YIr2 on β-Ga2O3(001) | ML-r2SCAN with HSE06 band edges (remark: this method failed a lab check) | p-type SBH: 4.08 eV
TiPt8 on Si(110), with segregated In | ML-r2SCAN with HSE06 band edges (remark: this method failed a lab check) | p-type SBH: 0.43 eV
AlGaN2(0001) covered by ScH2 | ML-r2SCAN with HSE06 band edges (remark: this method failed a lab check) | p-type SBH: 3.10 eV
Si(110) covered by VPt, with Au segregation | ML-r2SCAN with HSE06 band edges (remark: this method failed a lab check) | p-type SBH: 0.45 eV
4H-SiC(0001) covered by VPd2 | ML-r2SCAN with HSE06 band edges (remark: this method failed a lab check) | p-type SBH: 1.62 eV
NbRh3 on α-Ga2O3(0001) | ML-r2SCAN with HSE06 band edges (remark: this method failed a lab check) | p-type SBH: 3.87 eV
GaP(001) covered by MgGa2 | ML-r2SCAN with HSE06 band edges (remark: this method failed a lab check) | p-type SBH: 1.17 eV
AlAs(110) covered by Pt5Ga3 | ML-r2SCAN with HSE06 band edges (remark: this method failed a lab check) | p-type SBH: 1.06 eV
CdS(000-1) covered by Rh2Ge | ML-r2SCAN with HSE06 band edges (remark: this method failed a lab check) | p-type SBH: 1.68 eV
AlSb(001) covered by ScPd3 | ML-r2SCAN with HSE06 band edges (remark: this method failed a lab check) | p-type SBH: 0.64 eV
RuZn3 on 4H-SiC(0001) | ML-r2SCAN with HSE06 band edges (remark: this method failed a lab check) | p-type SBH: 1.73 eV
AlN(000-1) covered by PtBi | ML-r2SCAN with HSE06 band edges (remark: this method failed a lab check) | p-type SBH: 1.89 eV
β-Ga2O3(001) covered by Ni2In3 | ML-r2SCAN with HSE06 band edges (remark: this method failed a lab check) | p-type SBH: 3.40 eV
Ge(111) covered by YZn12 | ML-r2SCAN with HSE06 band edges (remark: this method failed a lab check) | p-type SBH: 0.14 eV
CaAg on Si(001), with segregated Pt | ML-r2SCAN with HSE06 band edges (remark: this method failed a lab check) | p-type SBH: 0.77 eV
InP(001) covered by NbIr | ML-r2SCAN with HSE06 band edges (remark: this method failed a lab check) | p-type SBH: 1.01 eV